compound & symmetry & functional & remark & result \\
\hline
C$_{12}$H$_{10}$Br$_{2}$GeN$_{2}$O$_{4}$ & P-1, #2 & ML-r2SCAN+rVV10 & - & E$_{f}$ -0.30 eV atom⁻¹ \\
amorphous In53Zn21Sn15Ru11 oxide & - & ML-r2SCAN+rVV10 & a learned potential made the glass & Young's modulus (Y) 107 GPa \\